Estimates for ideal, clean interfaces

| Compound | Method | Remark | Work of separation [J/m²] |
|---|---|---|---|
| Immm Nb3B4(001) on Pm-3m Ni3Si(110) | estimated r2SCAN+rVV10 | - | 5.7 |
| Ni3Si (110) on YbPd (111) | estimated r2SCAN+rVV10 | - | 3.3 |
| RuO2 (100) on Rb2Te (110) | estimated r2SCAN+rVV10 | this method failed a lab check: work of separation | 0.8 |
| hexagonal Co (10-10) on Cu2ZnSnS4 (001) | estimated r2SCAN+rVV10 | this method failed a lab check: work of separation | 2.1 |
| ruthenium diboride-type RuB2 (110)–CuAu (101) interface | estimated r2SCAN+rVV10 | this method has passed no lab check, and failed one on pairs that react | 2.9 |
| CrB4 (101) on AlGaAs2 (001) [zincblende (100)] | estimated r2SCAN+rVV10 | this method failed a lab check: work of separation | 1.7 |
| Cmcm HfSi2(001) on Fm-3m KCl(100) | estimated r2SCAN+rVV10 | this method failed a lab check: work of separation | 0.4 |
| Fm-3m NaBr(110) on I4/mmm PbF4(001) | estimated r2SCAN+rVV10 | - | 0.5 |
| NdCd (100) on LaRh2 (111) | estimated r2SCAN+rVV10 | - | 2.9 |
| Ag3Sn (100) on ZnSiN2 (120) | estimated r2SCAN+rVV10 | this method failed a lab check: work of separation | 1.5 |
| RbN3 (101) on InI (001) | estimated r2SCAN+rVV10 | - | 0.4 |
| MnP-type NiSi (210)–Ce (111) interface | estimated r2SCAN+rVV10 | this method has passed no lab check, and failed one on pairs that react | 3.3 |
| Nb5Ge3 (110) on VRh3 (100) | estimated r2SCAN+rVV10 | - | 4.7 |
| Fm-3m NiSi2(110) on F-43m BN(110) | estimated r2SCAN+rVV10 | this method failed a lab check: work of separation | 1 |
| N-terminated ε-Fe2N-type Ta2N (11−21)–Re (0001) interface | estimated r2SCAN+rVV10 | this method has passed no lab check, and failed one on pairs that react | 3.6 |
| TmIn3 (100) on TiSb2 (110) | estimated r2SCAN+rVV10 | - | 1.8 |
| Na (100) on V3B2 (100) | estimated r2SCAN+rVV10 | - | 1.5 |
| NbRu (101) on ThSe2 (100) | estimated r2SCAN+rVV10 | this method failed a lab check: work of separation | 1.8 |
| TaN (10-11) [P-6m2] on Zr5Te4 (110) | estimated r2SCAN+rVV10 | - | 2.4 |
| I4/mcm Co2B(101) on P4/mbm Ta3B2(110) | estimated r2SCAN+rVV10 | - | 4.9 |
| I41/amd CaCrO4(100) on Pmn21 Cu2ZnSiS4(010) | estimated r2SCAN+rVV10 | - | 0.7 |
| Pt2Ge3 (100) on BaBiO3 (010) | estimated r2SCAN+rVV10 | this method failed a lab check: work of separation | 1.9 |
| P4/mmm CuAu(101) on P-3m1 MgCl2(0001) | estimated r2SCAN+rVV10 | this method failed a lab check: work of separation | 0.3 |
| I41/a SrMoO4(001) on I-4 Cu2ZnSnS4(100) | estimated r2SCAN+rVV10 | - | 0.4 |